Output of a DFT surrogate for materials that may not exist (not calculations):

Compound; Functional; Remark; Conduction band discontinuity ΔEc (positive if higher in the insulator) [eV]
amorphous Si1O0.73N0.18 on GaN; ML-r2SCAN with hybrid band edges; "a learned potential made the glass; this method failed a lab check"; 2.2
a-Tm0.8Hf0.2O1.6 on 4H-SiC; ML-r2SCAN with hybrid band edges; "a learned potential made the glass; this method failed a lab check; 4f levels left out"; 0.2
amorphous InO on 4H-SiC; ML-r2SCAN with hybrid band edges; "a learned potential made the glass; this method failed a lab check"; -1.8
a-Sm0.7Ga0.3O1.09N0.27 on Si3Ge; ML-r2SCAN with hybrid band edges; "a learned potential made the glass; this method failed a lab check; 4f levels left out"; 1.4
a-Zr0.9Sc0.1O1.19N0.51 on 4H-SiC; ML-r2SCAN with hybrid band edges; "a learned potential made the glass; this method failed a lab check"; -0.3
a-Er0.5Zn0.5O0.91N0.23 on GaN; ML-r2SCAN with hybrid band edges; "a learned potential made the glass; this method failed a lab check; 4f levels left out"; 0.2
a-Ti0.6Zr0.4O2 on Ge; ML-r2SCAN with hybrid band edges; "a learned potential made the glass; this method failed a lab check"; 1.4
a-Zr0.9Si0.1O2 on AlGaAs2; ML-r2SCAN with hybrid band edges; "a learned potential made the glass; this method failed a lab check"; 0.9
a-GaO0.33N0.78 on GaN; ML-r2SCAN with hybrid band edges; "a learned potential made the glass; this method failed a lab check"; 0.0
a-Y0.9Ge0.1O1.55 on Si; ML-r2SCAN with hybrid band edges; "a learned potential made the glass; this method failed a lab check"; 1.6
a-Ti0.7Hf0.3O1.71N0.19 on single-layer WSe2; ML-r2SCAN with hybrid band edges; "a learned potential made the glass; this method failed a lab check"; 0.0
a-B0.6Zr0.4O1.24N0.31 on 4H-SiC; ML-r2SCAN with hybrid band edges; "a learned potential made the glass; this method failed a lab check"; 1.0